Estimated by a model fitted to DFT

{"compound": "film of ZrTe3(001) on Hf5Al3N(10-11)", "method": "estimated r2SCAN+rVV10", "work of separation [J/m²]": 1.84}
{"compound": "film of CoPt(100) on Sr3P4(010)", "method": "estimated r2SCAN+rVV10", "remark": "this method failed a lab check: work of separation", "work of separation [J/m²]": 2.64}
{"compound": "R-3m CuAlO2(01-12) on I4/m Ba2CaWO6(110)", "method": "estimated r2SCAN+rVV10", "work of separation [J/m²]": 1.69}
{"compound": "film of Cu(111) on Ca3AsN(110)", "method": "estimated r2SCAN+rVV10", "remark": "this method failed a lab check: work of separation", "work of separation [J/m²]": 1.35}